Rough figures, taken from calculations and perturbed at random.

For a system consisting of the Ca(Hf)–Cuᵢ complex in monoclinic hafnium oxide, the approximate HSE06 hybrid DFT transition level above valence band (+2/+1) is 0.70 eV.
Going by approximate HSE06 hybrid DFT, the binding energy (positive if they attract) (between neutral defects) for the La(Hf)–Fᵢ complex in baddeleyite-type hafnium oxide (remark: the host may rearrange around La_Hf–F_i(0); the host may rearrange around F_i(0); F_i can rearrange into a lower defect) should be about 2.85 eV.
The valence offset (film less substrate) for the nickel oxide (100)/magnesium germanium phosphide (001) heterojunction, according to approximate r2SCAN+rVV10 with HSE06 band edges, is -1.3 eV.
Using approximate r2SCAN meta-GGA, we find that the shift of the band offsets (In0.5Ga0.5As less InP) for the Sb-for-As or Sb-for-P substitution at the heterointerface of In₀.₅Ga₀.₅As on (001)-oriented InP (0.72×10¹⁴ cm⁻²) is about -0.01 eV.
Note on In substituting for Si in plane 5 (site 1, 4 Si neighbors) at the a-Mo₀.₃₃Si₀.₆₇/Si interface, sample 4: shift of the electron barrier with approximate HSE06 + spin-orbit coupling is 0.2 eV.
Note that the approximate HSE06 hybrid DFT metastable transition level below conduction band (0/-1) for the Al(Zn)–Va(In) complex in IGZO (InGaZnO₄) (#10, ordered alloy) (remark: Al_Zn–v_In(0) can rearrange into a lower defect; Al_Zn–v_In can rearrange into a lower defect) is about 2.14 eV.
We consider C in a void on the film side of the a-Ti₀.₅₀(Si,Ge)0.50/Si₀.₅Ge₀.₅ interface (sample 4, site 3, coordinated to 1 Ti and 2 Ge), for which the approximate r2SCAN (VASP, relaxed, k points: 4) segregation energy from the bulk is -1.33 eV.
For Si-site B at the junction of amorphous Ti₀.₅₀Si₀.₅₀ with Si (sample no. 14, layer 1, site no. 3, local environment: 4 Ti, 2 Si), the approximate HSE06 (Ansatz, unrelaxed, k points: 2) segregation energy from the bulk is -0.34 eV.
